Properties predicted by machine learning for known or invented materials (not simulated directly)

With ML-RPBE, we obtain for the (001) face of HfIr6Sn [P4/mmm, no. 123] a ΔE_H (RPBE) of -0.50 eV. Calculations on the (001) face of Bi3Se3Te2 [I4/mmm, no. 139] with ML-RPBE yield a ΔE_N (RPBE) of 2.00 eV. Calculations on the (110) face of PdTa2V [Fm-3m, no. 225] with ML-RPBE yield a ΔE_O (RPBE) of -2.37 eV. Calculations on the (001) surface of Mn2Al5In6Se9N4 [Imm2] with an ML model of the study of adsorption in HSE06+D4 (starting from r2SCAN's structures) yield a NH2 adsorption energy (HSE06+D4) of 0.32 eV. With ML-RPBE, we obtain for the (30-31) face of Al6CrTi2 [P6222, no. 180] a ΔE_H (RPBE) of -0.49 eV. Calculations on the (110) face of As4Cu12Se13 [I-43m, no. 217] with ML-BEEF-vdW, on RPBE's structures yield a ΔE_ads of O* (DFT, BEEF-vdW) of 1.44 eV. With an ML model of the study of adsorption in HSE06+D4 (starting from r2SCAN's structures), we obtain for the (11-3) face of C9Mg4Mn6Ta6Zn2 [C2/m, no. 12] an E_ads(O) from HSE06+D4 of -1.74 eV. With an ML model of the study of adsorption in HSE06 (starting from r2SCAN's structures), we obtain for the (10-10) face of MgPd6Si4 [P-6m2, no. 187] a sulfur adsorption energy calculated with the HSE06 hybrid functional of -1.42 eV. With ML-RPBE, we obtain for the (112) surface of Pa2SnSb3 [P-4m2] a ΔE_H (RPBE) of -0.25 eV. With an ML model of the study of adsorption in HSE06 (starting from r2SCAN's structures), we obtain for the (110) face of BaO6Si2Zn [C2/c, no. 15] an OH adsorption energy (HSE06) of 2.10 eV. With ML-RPBE, we obtain for the (0001) face of Au6In2K2Rb4Te [R-3m, no. 166] a ΔE_O (RPBE) of 1.04 eV. Calculations on the (110) surface of BaPtFe3 [I4mm] with ML-RPBE yield a ΔE_N (RPBE) of -0.69 eV.